monoclinic GeTaO₄ in C2/m | ML-r2SCAN | effective mass of a hole (m*h): 2.0 mₑ
tetragonal YAsO₃ in P4₁2₁2 | ML-r²SCAN+rVV10 | effective mass of a hole (m*h): 2.9 mₑ
triclinic MgGe₃O₇ in P1̄ | ML-r2SCAN | effective mass of a hole (m*h): 4 mₑ
SrAgSbSe3 in P21/m | ML-r2SCAN | effective mass of a hole (m*h): 1.0 mₑ
Sr2InTaO6 in Fm-3m | ML-r2SCAN | effective mass of a hole (m*h): 1.8 mₑ
monoclinic Ho₃ONSe₂ in P2₁ | ML-r²SCAN+rVV10 | effective mass of a hole (m*h): 1.1 mₑ
CoW3(PO4)6 in R3 | ML-r²SCAN+U | effective mass of a hole (m*h): 14 mₑ
monoclinic Lu₂TiO₅ in P2₁/c | ML-r2SCAN | effective mass of a hole (m*h): 4 mₑ
triclinic Y₂TiB₂N₄O₂ in P1̄ | ML-r2SCAN | effective mass of a hole (m*h): 1.3 mₑ
monoclinic In₂SnO₄ in C2/c | ML-r²SCAN+rVV10, averaged at 300 K | direction-averaged hole mass: 1.2 mₑ
orthorhombic Ba₅Al₅P₇ in Fmm2 | ML-r2SCAN | effective mass of a hole (m*h): 1.3 mₑ
monoclinic Si₉O₄N₆ in Cm | ML-r2SCAN | effective mass of a hole (m*h): 0.9 mₑ
monoclinic ScAc₂TcO₆ in P2₁/c | ML-r2SCAN | effective mass of a hole (m*h): 4 mₑ
orthorhombic Ca₂BaS₃ in Cmcm, carriers: both | ML-HSE06 with spin-orbit coupling where it matters, averaged at 300 K | average effective mass of holes with the HSE06 hybrid functional: 0.9 mₑ
scheelite-type RaMoO₄ | ML-r2SCAN | effective mass of a hole (m*h): 5 mₑ
TlSnVCl6 in P1 | ML-r²SCAN+U+rVV10 | effective mass of a hole (m*h): 3.2 mₑ